# Surrogate-model predictions for real and hypothetical materials (not calculations)

Q: What does ML-DFT (r2SCAN) give for Y3Ge2Bi3W3O22 (space group P21/m)?
A: The effective mass (holes) is 4.1 m₀.

Q: What does ML-r2SCAN+U give for MnCuYO4 (space group P2/m, No. 10)?
A: The effective mass (holes) is 2.97 m₀.

Task: estimate the ML-DFT (r2SCAN) result for Zn4CdO5 (space group Pna21, No. 33).
Answer: effective mass (holes) 2.18 m₀

Task: estimate the ML-DFT (r2SCAN) result for NpCa2LiN4 (space group I4/mmm, No. 139).
Answer: effective mass (holes) 1.00 m₀

Q: What does ML-r2SCAN+rVV10 give for RhGaCl6 (space group C2, No. 5)?
A: The effective mass (holes) is 2.90 m₀.

Q: What does ML-r2SCAN+rVV10 give for C8H12CuN18O6 (space group P-1)?
A: The effective mass (holes) is 16.6 m₀.

Q: What does ML-DFT (r2SCAN) give for HfSe2O6 (space group Pa-3, No. 205)?
A: The effective mass (holes) is 5.5 m₀.

Task: estimate the ML-r2SCAN+rVV10 result for Bi2OF4 (space group P21/m, No. 11).
Answer: effective mass (holes) 3.04 m₀

Task: estimate the ML-r2SCAN+U result for InY2NiO6 (space group C2/c, No. 15).
Answer: effective mass (holes) 2.82 m₀

Task: estimate the ML-r2SCAN+rVV10 result for Cs4Li2BiP (space group P-3).
Answer: effective mass (holes) 2.47 m₀

Task: estimate the ML-DFT (r2SCAN) result for InCu5Si2Se8 (space group P63, No. 173).
Answer: effective mass (holes) 1.06 m₀

Task: estimate the ML-r2SCAN+rVV10 result for Pb2Sr3Ba2Fr6Cl20 (space group Cc, No. 9).
Answer: effective mass (holes) 6.2 m₀